Predictions of a model fitted to DFT for possibly hypothetical materials (not first-principles results).

A neutral vacant O site (Vac_{O}) in KSb(SO4)2 in #14 (O-rich conditions) was studied in ML-DFT-r2SCAN, where its formation enthalpy equals 2.39 eV.
Within an ML model of a dielectric-dependent hybrid + SOC, β-Al0.75In0.25GaO3/β-Al1.5In0.25Ga0.25O3 on β-Ga2O3(001) (remark: this method failed a lab check) is found to have an Ev(β-Al0.75In0.25GaO3) - Ev(β-Al1.5In0.25Ga0.25O3) of 0.27 eV.
CsLu(SeO4)2 in #147 was studied in ML-DFT-r2SCAN (remark: without LO-TO splitting), where its highest optical phonon frequency at Γ equals 963 1/cm.
The (0001) facet of Cu13Be3Si2 in #187 was studied in ML-DFT-r2SCAN, where its energy of oxygen adsorption with the regularized-restored SCAN (r²SCAN) functional equals -0.94 eV.
Within ML-r2SCAN+rVV10, K3Na3SnBr8 in #166 is found to have a CBM effective mass of 0.78 m0.
Within ML-r2SCAN with HSE06 band edges, a F-on-Sr substitution (F_{Sr}) in Sr2P6O17 in #4 (remark: further charges may be stable) is found to have an acceptor ionization energy (0/-1) of 2.12 eV.
Sc4SbTe in #62 was studied in ML-r2SCAN+rVV10, where its bulk modulus K equals 76 GPa.
La2PtPd in #11 was studied in ML-DFT-r2SCAN, where its plasma frequency ωp equals 4.61 eV.
Within an ML model of the study of adsorption in HSE06 (starting from r2SCAN's structures), the (107) surface of ZnNi4B2Os3 in Imm2 is found to have an E_ads of COOH (HSE06) of -1.63 eV.
Within ML-DFT-r2SCAN, NMgAg2Ga in #44 is found to have a formation energy per atom of -0.20 eV/atom.
Within ML-r2SCAN+rVV10, SnCO3 in #62 is found to have a CBM effective mass of 1.03 m0.
Within ML-RPBE, the (110) facet of ScRh5Al4 in #123 is found to have a DFT-RPBE COOH adsorption energy of -1.22 eV.
Within ML-DFT-r2SCAN, GaTiN2 in #160 is found to have a bulk modulus K of 215 GPa.
Ra2VO4 in #14 was studied in ML-r2SCAN+U and HSE06, where its total (electronic + ionic) dielectric constant equals 17.7.
C6H7N3OS in #2 was studied in ML-r2SCAN+rVV10, where its hole mass equals 6.6 m0.
V2Ge2O7 in Fd-3m (at 300 K) was studied in ML-r2SCAN+U, where its κL (isotopically pure) equals 3.13 W/m·K.